ML estimates for materials that may not exist (not simulated directly).

an ML model of a dielectric-dependent hybrid + SOC gives PbZr0.25Hf0.75O3/SrSnO3 on Sr0.5Pb0.5SnO3(001) (remark: this method failed a lab check) a hole barrier from the first layer into the second of 1.37 eV.
an ML model of a dielectric-dependent hybrid + SOC predicts that the junction between KNbO₃ and BaSnO₃ on a (001) Ca₀.₅Pb₀.₅Zr₀.₅Ge₀.₅O₃ substrate (remark: this method failed a lab check) has a hole barrier from the first layer into the second of 0.64 eV.
an ML model of a dielectric-dependent hybrid + SOC gives the junction between β-Al₀.₅In₀.₅GaO₃ and β-In₀.₂₅Ga₁.₇₅O₃ on a (2̄01) β-AlGaO₃ substrate (remark: this method failed a lab check) a hole barrier from the first layer into the second of 0.29 eV.
an ML model of a dielectric-dependent hybrid + SOC predicts that the junction between K₀.₅Ag₀.₅NbO₃ and KNbO₃ on a (001) YScO₃ substrate (remark: this method failed a lab check) has a hole barrier from the first layer into the second of 0.34 eV.